Properties predicted by machine learning for known or invented materials (not calculations):

Compound & Functional & Remark & ΔV$_{th}$ [V] \\
\hline
amorphous SiO$_2$/HfO$_2$ stack with an oxide layer whose cations are 75% sodium and 25% boron & ML-DFT (r2SCAN) & a learned potential made the glass; this method failed a lab check; the HfO2 is largely crystalline & -1.374 \\
amorphous SiO$_2$/HfO$_2$ stack with an oxide layer whose cations are 50% scandium and 50% technetium & ML-DFT (r2SCAN) & a learned potential made the glass; this method failed a lab check; the HfO2 is largely crystalline & -0.217 \\
amorphous SiO2/HfO2 with an oxide layer of 75% C and 25% Ga & ML-DFT (r2SCAN) & a learned potential made the glass; this method failed a lab check; the HfO2 is largely crystalline & -0.369 \\
amorphous SiO$_2$/HfO$_2$ stack with an oxide layer whose cations are 75% phosphorus and 25% lithium & ML-DFT (r2SCAN) & a learned potential made the glass; this method failed a lab check; the HfO2 is largely crystalline & -0.706 \\
amorphous SiO2/HfO2 with an oxide layer of 75% Ac and 25% Rb & ML-DFT (r2SCAN) & a learned potential made the glass; this method failed a lab check; the HfO2 is largely crystalline & -0.961 \\
amorphous SiO$_2$/HfO$_2$ with a dipole layer of Na oxide & ML-DFT (r2SCAN) & a learned potential made the glass; this method failed a lab check; the HfO2 is largely crystalline & -1.634 \\
amorphous SiO$_2$/HfO$_2$ stack with an oxide layer whose cations are 75% gallium and 25% gadolinium & ML-DFT (r2SCAN) & a learned potential made the glass; this method failed a lab check; the HfO2 is largely crystalline & -0.056 \\
amorphous SiO$_2$/HfO$_2$ stack with an oxide layer whose cations are 75% barium and 25% phosphorus & ML-DFT (r2SCAN) & a learned potential made the glass; this method failed a lab check; the HfO2 is largely crystalline & -1.180 \\